formula & symmetry & system & theory & remark & result \\
\hline
hexagonal Mg3NiGa3 & P-62m & - & ML-r2SCAN & - & bulk modulus B 70 GPa \\
rhombohedral YIn3S6 & R3 & - & ML-PBEsol & - & predicted VBM–CBM gap 1.2 eV \\
β-Al0.75In0.5Ga0.75O3/β-Al1.25In0.25Ga0.5O3 heterostructure (substrate: β-Al0.25In0.25Ga1.5O3(010)) & - & - & an ML model of a dielectric-dependent hybrid + spin-orbit coupling & this method failed a lab check & CBO (β-Al1.25In0.25Ga0.5O3 relative to β-Al0.75In0.5Ga0.75O3) 0.7 eV \\
monoclinic Ba2SiSb6 & P21/m & neutral antimony monovacancy (V_Sb), Sb-rich & ML-r2SCAN & - & ΔEf 0.5 eV \\
4H SiC(11-20) on tetragonal ThOS(001) & - & - & ML-r2SCAN+rVV10 & this method failed a lab check & ideal work of separation (W_sep) 1.4 J m⁻² \\
a-Te-In (9 at.% In, balance Te) & - & - & ML-r2SCAN with HSE06's shift & a learned potential made the glass; this method failed a lab check & predicted Tauc-plot optical bandgap 0.5 eV \\
rhombohedral Au2OCl6 & R-3 & - & ML-HSE06 & - & predicted VBM–CBM gap 2.1 eV \\
rhombohedral Y17Zr20N40 & R3m & - & ML-HSE06 & - & predicted VBM–CBM gap 0.0 eV \\
triclinic MnSc7V8O32 & P1 & - & ML-r2SCAN, quasi-harmonic to first order & - & average linear CTE at 300 K (r2SCAN) 7 ×10⁻⁶ K⁻¹ \\
monolayer ZrNCl on VSe2 & - & - & ML-r2SCAN+rVV10 & - & energy per unit area to separate the interface into unrelaxed slabs 0.2 J m⁻² \\
orthorhombic ZrGe2(010)/hexagonal MoS2(0001) interface & - & - & ML-r2SCAN+rVV10 with HSE06 band edges & this method failed a lab check & n-type Schottky barrier 0.4 eV \\
R-3m PdCoO2(01-12) on R-3m Sb2Te3(0001) & - & - & ML-r2SCAN+rVV10 & this method failed a lab check & ideal work of separation (W_sep) 0.7 J m⁻² \\